Estimated by a model fitted to DFT

| crystal | space group | case | theory | remark | result |
|---|---|---|---|---|---|
| WC-type TaN | - | vacancy-mediated K diffusion on the Ta sublattice | ML-r²SCAN | - | migration barrier 3.85 eV |
| cassiterite (SnO2) | - | Si_O-Nb_Sn | ML-estimated HSE06 | - | binding energy Eb (energy released on pairing) for (Nb_Sn–Si_O) (q = +1) from Nb_Sn (q = +1) + Si_O (q = 0) 0.61 eV |
| garnet Y3Al5O12 | - | interstitial I diffusion, q = +1 | surrogate r²SCAN | - | migration barrier 1.05 eV |
| o-HfO2 | Pca2_1 | N_O-Be_Hf | estimated HSE06 | shallow levels aren't counted | (+3/+2) defect level above the top of the valence band 2 eV |
| wurtzite BeO | P63mc | Hf on Be's site next to interstitial vanadium (V, which isn't a vacancy) | ML-HSE06 | - | binding energy Eb (energy released on pairing) for (Hf_Be–vanadium_i) (q = -3) from Hf_Be (q = -2) + vanadium_i (q = -1) 2.25 eV |
| θ-Al2O3 | - | vacancy-mediated Se diffusion on the O sublattice, q = 0 | ML-r²SCAN | - | migration barrier 4.29 eV |
| rutile GeO2 | - | interstitial N diffusion, q = +3 | estimated r²SCAN | - | migration barrier 1.09 eV |
| CaF2 | Fm-3m | Si on F's site next to W on Ca's site | ML-predicted HSE06 | - | binding energy Eb (energy released on pairing) for (Si_F–W_Ca) (q = +2) from Si_F (q = 0) + W_Ca (q = +2) 2.16 eV |
| cubic Y2O3 | Ia-3 | La_Y-F_O | ML-HSE06 | - | binding energy Eb (energy released on pairing) for (F_O–La_Y) (q = +1) from F_O (q = +1) + La_Y (q = 0) 0.07 eV |
| cubic diamond (C) | - | C_i-O_C | surrogate HSE06 | - | binding energy Eb (energy released on pairing) for (O_C–C_i) (q = 0) from O_C (q = 0) + C_i (q = 0) 5.34 eV |
| InP | - | Vac_P-B_In | ML-HSE06 | - | binding energy Eb (energy released on pairing) for Fermi level in the middle of the gap 0.3 eV |
| YOF | R-3m | Ti migration by the interstitial mechanism, rhombohedral, charge +4 | estimated HSE06 | - | migration barrier 2.16 eV |
| 3C-SiC | F-43m | As on Si's site next to interstitial Cl | estimated HSE06 | - | binding energy Eb (energy released on pairing) for neutral defects 0.93 eV |
| CdTe | F-43m | O migration by the vacancy mechanism, zinc-blende, on Te's site, paired with a vacancy of Te, charge +2 | estimated HSE06 | - | migration barrier 1.4 eV |
| wurtzite GaN | P63mc | Y on Ga's site next to a vacancy of N | ML-predicted HSE06 | shallow levels aren't counted | (+3/+2) defect level above the top of the valence band 0.33 eV |
| zinc-blende GaAs | F-43m | Te on As's site next to interstitial N | ML-HSE06 | - | binding energy Eb (energy released on pairing) for (Te_As–N_i) (q = +1) from Te_As (q = +1) + N_i (q = 0) 0.05 eV |
| AlN | - | interstitial Sb diffusion, q = +1 | estimated HSE06 | - | migration barrier 1.59 eV |
| zircon-type ZrSiO4 | - | interstitial As diffusion, q = +5 | estimated r²SCAN | - | migration barrier 1.5 eV |
| monoclinic HfZrO4 | Pc | Mg_Hf-In_Hf, alloy in an ordered configuration | estimated HSE06 | - | binding energy Eb (energy released on pairing) for neutral defects 1.07 eV |
| 2H-WSe2 | - | W_Se-La_W | estimated HSE06 | - | binding energy Eb (energy released on pairing) for (La_W–W_Se) (q = -2) from La_W (q = -2) + W_Se (q = 0) 0.05 eV |
| zinc-blende ZnSe | F-43m | Mg on Zn's site next to Sr on Zn's site | ML-estimated HSE06 | - | binding energy Eb (energy released on pairing) for Fermi level at the conduction band minimum 0.04 eV |
| Si | - | Cr_i-Cr_i | surrogate HSE06 | shallow levels aren't counted | (+2/+1) defect level below the bottom of the conduction band 0.63 eV |
| Ge | - | H_i-O_Ge | ML-HSE06 | shallow levels aren't counted | (+1/−1) defect level above the top of the valence band 0.53 eV |
| β-Ga2O3 | C2/m | Si_Ga-Fe_Ga | ML-HSE06 | - | binding energy Eb (energy released on pairing) for neutral defects 0.86 eV |